# Approximate values from a learned model for real and hypothetical materials

Calculations on non-crystalline GePTe (atomic ratio Ge:P:Te = 9:8:83) with ML-r²SCAN+rVV10 (remark: a learned potential made the glass) yield an E-modulus of 19.6 GPa.